# Properties predicted by machine learning for known or invented materials

1. cubic LaPb3 (110)/tetragonal BaAl2Te4 (100): ML-r²SCAN+rVV10 (remark: this method failed a lab check) work of separation 0.5 J/m²
2. rutile-type RuO2 (110)/monoclinic YTaO4 (001): ML-r²SCAN+rVV10 (remark: this method failed a lab check) work of separation 1.6 J/m²
3. rhombohedral NiS (11-20)/zinc-blende BN (110): ML-r²SCAN+rVV10 (remark: this method failed a lab check) work of separation 0.5 J/m²
4. tetragonal HfSiS (001)/rhombohedral KLaS2 (0001): ML-r²SCAN+rVV10 (remark: this method failed a lab check) work of separation 0.2 J/m²
5. P6/mmm YGa2(11-20) on R-3m PdCoO2(01-15): ML-r²SCAN+rVV10 (remark: this method failed a lab check) work of separation 3.1 J/m²
6. P63/mmc TaS2(0001) on P42/nmc ZrO2(001): ML-r²SCAN+rVV10 (remark: this method failed a lab check) work of separation 0.3 J/m²
7. tetragonal W2B (001)/tetragonal MgF2 (100): ML-r²SCAN+rVV10 (remark: this method failed a lab check) work of separation 0.9 J/m²
8. orthorhombic NiGe (001)/tetragonal BaTiO3 (100): ML-r²SCAN+rVV10 (remark: this method failed a lab check) work of separation 1.3 J/m²
9. MoSi2-type OsAl2 (101)/cubic Rb2Te (111): ML-r²SCAN+rVV10 (remark: this method failed a lab check) work of separation 0.6 J/m²
10. monoclinic MoO2 (10-1)/pyrochlore-type La2Zr2O7 (110): ML-r²SCAN+rVV10 (remark: this method failed a lab check) work of separation 1.0 J/m²
11. trigonal Sc2C (10-10)/monoclinic ZrO2 (110): ML-r²SCAN+rVV10 (remark: this method failed a lab check) work of separation 2.2 J/m²
12. cubic Mg3NF3 (100)/tetragonal BaTiO3 (100): ML-r²SCAN+rVV10 (remark: this method failed a lab check) work of separation 2.6 J/m²